Machine-learning estimates, not calculations

We ran estimated r²SCAN+rVV10 on Pm-3m NbIr3(110) on P-3m1 MgO2H2(0001) (remark: this method failed a lab check: work of separation) and found that its ideal work of separation (W$_{sep}$) is 0.82 J/m^2.